Surrogate-model predictions

[ML-predicted HSE06] 3C-SiC (F-43m), As on Si's site next to Ti on C's site: binding energy (positive if they attract) (Fermi level at the conduction band's bottom) = 0.64 eV
[surrogate HSE06] diamond (C), substitutional Bi next to Cr in an interstitial position: binding energy (positive if they attract) (Fermi level at the valence band's top) = -1.07 eV
[ML-HSE06] monoclinic ZrO2 (P2_1/c, #14), Ba replacing Zr next to Sr replacing Zr: binding energy (positive if they attract) (Ba_Zr(-2) + Sr_Zr(-2) → Ba_Zr–Sr_Zr(-4)) = -0.33 eV
[estimated HSE06] InGaZnO4 (P2/m, #10), B replacing In next to Sr replacing Zn, compositionally ordered alloy: binding energy (positive if they attract) (B_In(0) + Sr_Zn(0) → B_In–Sr_Zn(0)) = 0.58 eV
[ML-estimated HSE06] c-Si, substitutional Se next to H in an interstitial position: binding energy (positive if they attract) (Se_Si(+1) + H_i(-1) → Se_Si–H_i(0)) = 1.42 eV
[ML-predicted HSE06] 2H-WSe2, Fe replacing W next to the W vacancy: binding energy (positive if they attract) (between neutral defects) = 0.44 eV
[surrogate HSE06] sapphire (Al2O3), Al vacancy next to Cu in an interstitial position: binding energy (positive if they attract) (Fermi level at the conduction band's bottom) = 1.07 eV
[ML-predicted HSE06] wurtzite AlN (P63mc), In on Al's site next to Ta on Al's site: binding energy (positive if they attract) (between neutral defects) = 0.15 eV